Ga2AsSb covered by a-In0.9Ba0.1O1.24N0.14; ML-r²SCAN with hybrid band edges (remark: a learned potential made the glass; this method failed a lab check); conduction band offset (In0.9Ba0.1O1.24N0.14 minus Ga2AsSb): -0.64 eV
Ge covered by a-Si0.9Al0.1N1.3; ML-r²SCAN with hybrid band edges (remark: a learned potential made the glass; this method failed a lab check); conduction band offset (Si0.9Al0.1N1.3 minus Ge): 2.44 eV